# Values estimated by a neural network for real and hypothetical materials (not calculations)

Calculations on the interface of InP with Al0.25Ga0.75As0.625Sb0.375 (substrate: GaAs(001)) with ML-HSE06+SOC (remark: this method failed a lab check) yield an electron barrier from the first layer into the second of 0.47 eV.